ML-r²SCAN gives the RhGa–aluminum nitride (10-10) interface an interface energy of 2.22 J m⁻².

ML-HSE06+SOC predicts that the interface of In0.25Al0.0625Ga0.6875Sb with GaSb0.625As0.375 on InP(001) (remark: this method failed a lab check) has a valence band offset of In0.25Al0.0625Ga0.6875Sb with respect to GaAs0.375Sb0.625 of 0.41 eV.

ML-r2SCAN with hybrid band edges gives amorphous Ta2In2S9 on 4H-SiC (remark: a learned potential made the glass; this method failed a lab check) a conduction-edge offset (barrier for electrons) of 0.25 eV.

ML-r2SCAN, averaged at 300 K, over all directions predicts that Li2BaGeTe4 (No. 121) has an average effective mass of holes of 0.58 m₀.

ML-r²SCAN gives a Vac_Ac⁰ center in SrAcCrO4 (No. 107) (Ac-rich) a defect formation energy of 9.10 eV.

ML-r²SCAN predicts that Cs4Np2Ag4As2S11 (No. 12) has a formation enthalpy of -1.03 eV atom⁻¹.

ML-r2SCAN+rVV10 with HSE06 band edges gives tetragonal tungsten trioxide (001) with a rutile iridium oxide (110) overlayer (remark: this method failed a lab check) a barrier height Φ_Bn of -0.44 eV.

ML-r2SCAN with HSE06's shift gives amorphous Si57La30Co13 oxide (remark: a learned potential made the glass; this method failed a lab check) an estimated optical gap E_opt from Tauc extrapolation of 5.11 eV.

ML-r2SCAN with HSE06 band edges gives a Vac_O center in CaTi2O5 (No. 63) (in the growth that favours it most) (remark: further charges may be stable) a midgap formation energy of -1.87 eV.

ML-r²SCAN gives Pd dissolved in Co (hcp) at 500 K a free energy of grain boundary segregation of -0.26 eV.

ML-r²SCAN gives the (102) facet of BaPr2MgO5 (No. 140) (from the bulk band edges) (remark: 4f levels left out) a valence band maximum below the vacuum level of 4.50 eV.

ML-r2SCAN with HSE06's shift predicts that non-crystalline Si0.52Y0.4B0.08O0.79N0.647 (remark: a learned potential made the glass; this method failed a lab check) has an estimated optical gap E_opt from Tauc extrapolation of 4.45 eV.

ML-r²SCAN gives CsBC4N4 (No. 88) (temperature: 300) a Tr(κ_L)/3 of the isotopically pure material at 300 K (BTE, r2SCAN functional) of 1.28 W m-1 K-1.

ML-r²SCAN gives Na2Y2O(BO3)2 (No. 14) (remark: without LO-TO splitting) a top zone-centre optical mode of 1380 cm⁻¹.

ML-r2SCAN+rVV10 predicts that P63/mmc Hf(0001) on Cmcm YSi(010) (remark: this method failed a lab check) has an ideal work of separation of 2.44 J m⁻².

ML-r²SCAN predicts that SrCa4Y12CdO24 (No. 11) has a bulk elastic modulus of 130 GPa.